Values estimated by a neural network for known or invented materials

PtGeO4(100) surface (I4_1md, #109) by ML-r2SCAN meta-GGA → valence band maximum below the vacuum level 7.26 eV